Surrogate-model predictions

formula; space group; system; method; remark; (-/0) CTL below the CBM [eV]
diamond cubic Si; Fd-3m; Pt on Si's site next to interstitial Si; ML-DFT-HSE06; shallow levels aren't counted; 0.21